Estimates for ideal, clean interfaces

When P6322 Ni3N(0001) on C2/m Ga2O3(100) is calculated with ML-r²SCAN+rVV10 (remark: this method failed a lab check: work of separation), the ideal work of separation (W_sep) is 1.29 J m-2.
When orthorhombic InOF (100)/tetragonal AgGaS2 (110) is calculated with ML-r²SCAN+rVV10, the ideal work of separation (W_sep) is 1.53 J m-2.
When rock-salt KH (110)/cubic K2Se (110) is calculated with ML-r²SCAN+rVV10, the ideal work of separation (W_sep) is 0.55 J m-2.
We ran ML-r²SCAN+rVV10 on hexagonal Zr (0001)/cubic LaTe (100) and found that its ideal work of separation (W_sep) is 1.75 J m-2.
We ran ML-r²SCAN+rVV10 on TiSi2 (010) [Fddd]/orthorhombic ScGe (010) and found that its ideal work of separation (W_sep) is 2.29 J m-2.
When Im-3m W(100) on Pm-3m PrHg(110) is calculated with ML-r²SCAN+rVV10, the ideal work of separation (W_sep) is 3.14 J m-2.
We ran ML-r²SCAN+rVV10 on hexagonal ZrB2 (10-11)/stannite Cu2CdGeTe4 (001) (remark: this method failed a lab check: work of separation) and found that its ideal work of separation (W_sep) is 1.64 J m-2.
When body-centered tetragonal In (001)/fluorite CaF2 (111) is calculated with ML-r²SCAN+rVV10 (remark: this method failed a lab check: work of separation), the ideal work of separation (W_sep) is 0.28 J m-2.
When β-YSF (0001)/cubic Si (111) is calculated with ML-r²SCAN+rVV10, the ideal work of separation (W_sep) is 1.11 J m-2.
When P63/mmc Ti3SiC2(10-12) on Pm-3m Na3OCl(110) is calculated with ML-r²SCAN+rVV10 (remark: this method failed a lab check: work of separation), the ideal work of separation (W_sep) is 1.1 J m-2.
We ran ML-r²SCAN+rVV10 on Zn(0001) on Al2O3(01−12) (corundum structure) (remark: this method failed a lab check: a work of adhesion's change between two substrates) and found that its separation work is 0.68 J m-2.
We ran ML-r²SCAN+rVV10 on hexagonal YGa2 (10-11)/tetragonal Ba2Nb5O9 (001) and found that its ideal work of separation (W_sep) is 1.39 J m-2.
When orthorhombic Sr2Si (001)/rhombohedral NaInS2 (10-14) is calculated with ML-r²SCAN+rVV10, the ideal work of separation (W_sep) is 1.04 J m-2.
We ran ML-r²SCAN+rVV10 on tetragonal BaHfN2 (001)/tetragonal CaHCl (001) and found that its ideal work of separation (W_sep) is 0.33 J m-2.
We ran ML-r²SCAN+rVV10 on Ru(0001) on SnO2-ended BaSnO3(001) (cubic perovskite structure) (remark: this method failed a lab check: a work of adhesion's change between two substrates) and found that its separation work is 2.05 J m-2.
We ran ML-r²SCAN+rVV10 on trigonal Tm2O2S (0001)/orthorhombic BaZnOS (010) and found that its ideal work of separation (W_sep) is 0.56 J m-2.